Surrogate-model predictions

formula & functional & remark & work of separation [J/m²] \\
\hline
interface between Hf (0001) and NaF (110) & surrogate r2SCAN+rVV10 & this method failed a lab check: a work of adhesion's change between two substrates & 0.93 \\
film of hexagonal PtSn (10$\bar{1}$0) on L-Mg$_{2}$NF (101) & surrogate r2SCAN+rVV10 & this method failed a lab check: work of separation & 1.22 \\
R-3m AgScO2(11-20) on Fm-3m LiCl(100) & surrogate r2SCAN+rVV10 & - & 0.65 \\
film of orthorhombic V$_{3}$B$_{4}$ (001) on tetragonal SrS$_{2}$ (001) & surrogate r2SCAN+rVV10 & this method failed a lab check: work of separation & 2.85 \\
Pm-3m MgAu(111) on Fm-3m Ag(110) & surrogate r2SCAN+rVV10 & - & 2.17 \\
interface between La (111) and LiAlO$_{2}$ (100) & surrogate r2SCAN+rVV10 & this method failed a lab check: a work of adhesion's change between two substrates & 0.52 \\
film of hexagonal PtSn (10$\bar{1}$1) on CsCl-type NdCd (110) & surrogate r2SCAN+rVV10 & - & 2.83 \\
film of bcc Nb (110) on cubic ZnSe (111)B & surrogate r2SCAN+rVV10 & this method failed a lab check: work of separation & 2.36 \\
4H SiC(0001)B on Pnnm OsAs2(010) & surrogate r2SCAN+rVV10 & - & 3.32 \\
film of cubic TiC (100) on rock-salt KF (100) & surrogate r2SCAN+rVV10 & this method failed a lab check: work of separation & 0.3 \\
film of cubic CuI (110) on tetragonal AgInSe$_{2}$ (110) & surrogate r2SCAN+rVV10 & - & 0.67 \\
Li(110) on Ta-ended TaB2(0001) (aluminium diboride structure) & surrogate r2SCAN+rVV10 & this method has passed no lab check, and failed one on pairs that react & 2.42 \\
Pm-3m CoAl(110) on Ccce AuSn4(001) & surrogate r2SCAN+rVV10 & - & 2.04 \\
film of cubic ZnSe (111)B on rhombohedral Sr$_{2}$NI (0001) & surrogate r2SCAN+rVV10 & - & 0.23 \\
film of γ-Sr$_{2}$GeSe$_{4}$ (010) on stannite Cu$_{2}$CdGeTe$_{4}$ (110) & surrogate r2SCAN+rVV10 & - & 0.57 \\
film of TaN (10$\bar{1}$1) [P$\bar{6}$m2] on β′-TaRu (110) & surrogate r2SCAN+rVV10 & - & 4.85 \\